1. Ti₇Al₁₃Cu₃₅Te₇Rh₁₄ (I4/mcm, No. 140): ML-DFT-r2SCAN electronic density of states N(EF) with SO coupling 0.367 per eV per atom